Machine-learning estimates, not calculations

## 4H-silicon carbide (P6₃mc), Fᵢ–Sb(Si) pair
ML-predicted HSE06 results
remark: shallow levels aren't counted
transition level ε(2+/0) measured from the VBM: 0.41 eV

## HfO₂ (hafnia) (Pca2₁), Hᵢ–Ca(Hf) pair
ML-estimated HSE06 results
remark: shallow levels aren't counted
transition level ε(-/3-) measured from the VBM: 4.31 eV

## wurtzite GaN (P63mc), Mn on Ga's site next to S on N's site
ML-HSE06 results
association energy for neutral pair from neutral constituents (positive means attraction): 2.45 eV

## θ-Al2O3 (C2/m), C on O's site next to Ga on Al's site
ML-predicted HSE06 results
association energy for C(O)²⁺ + Ga(Al)⁰ → (C(O)-Ga(Al))²⁺ (positive means attraction): 0.24 eV

## monoclinic zirconium dioxide (P2₁/c), v(O)–S(O) pair
ML-estimated HSE06 results
association energy for neutral pair from neutral constituents (positive means attraction): 0.26 eV

## w-aluminum nitride, O(N)–O(N) pair
estimated HSE06 results
association energy for neutral pair from neutral constituents (positive means attraction): 1.51 eV

## diamond cubic silicon, Al(Si)–Ag(Si) pair
surrogate HSE06 results
association energy for EF = Ev + Eg/2 (positive means attraction): 0.8 eV

## beta-gallium(III) oxide, v(Ga)–Sc(Ga) pair
surrogate HSE06 results
remark: shallow levels aren't counted
transition level ε(-/2-) measured from the VBM: 2 eV

## alpha-quartz silicon dioxide (P3₂21), P(O)–Mg(Si) pair
ML-HSE06 results
remark: shallow levels aren't counted
transition level ε(2-/3-) measured from the VBM: 6.13 eV

## In2O3 (Ia-3), Si migration by the interstitial mechanism, bixbyite, charge 0
ML-predicted r²SCAN results
migration barrier: 1.42 eV

## rutile titania, S(O)–Ca(Ti) pair
ML-estimated HSE06 results
association energy for Ca(Ti)²⁻ + S(O)⁸⁺ → (Ca(Ti)-S(O))⁶⁺ (positive means attraction): 1.21 eV

## hexagonal lanthana, diffusion of interstitial tin, +2 charge state
estimated r²SCAN results
migration barrier: 1.27 eV

## rutile GeO2 (P42/mnm), C on Ge's site next to Si on O's site
ML-estimated HSE06 results
association energy for C(Ge)⁰ + Si(O)²⁺ → (C(Ge)-Si(O))²⁺ (positive means attraction): 3.1 eV